Approximate values: calculated results with some random noise added.

For substitutional Fe on the Al or Ga site at the AlAs/GaAs(001) heterointerface (incorporated dose: 1.56x10^14 at/cm2), approximate DFT-r2SCAN gives the energy relative to the main interface site (in place of Al, in the interior of AlAs) as about 0.06 eV.
If approximate r2SCAN+rVV10 with HSE06 band edges is used for the rhombohedral Sb2TeSe2(0001)/monoclinic As2Te3(001) interface, the resulting conduction offset (film less substrate) is -0.2 eV.
According to approximate DFT-HSE06, the segregation energy (from the interior of In0.25Ga0.75N) for substitutional Be on the Ga or In site at the In0.25Ga0.75N/GaN(0001) heterointerface (incorporated dose: 2.85x10^14 at/cm2) equals 0.03 eV.
Turning to an oxygen divacancy (V_O–V_O) in orthorhombic Hf1 O2 (Pca21), the approximate DFT-HSE06 metastable transition level above valence band (-1/-2) amounts to about 4.96 eV.
As for a carbon–lithium defect pair (C_N–Li_Al) in Al1 N1 (remark: C_N–Li_Al can rearrange into a lower defect), the metastable transition level above valence band (+1/0) with approximate DFT-HSE06 comes out at about 2.11 eV.
For reference, the approximate DFT-HSE06 transition level above valence band (+2/+1) for strontium on the hafnium site in monoclinic HfO2 (P21/c) (remark: the host may rearrange around Sr_Hf(+2); the host may rearrange around Sr_Hf(+1)) is 0.93 eV.
The entry for migration of the Mn_Au–V_Au pair in Au records the approximate DFT-r2SCAN vacancy formation energy as 0.78 eV.
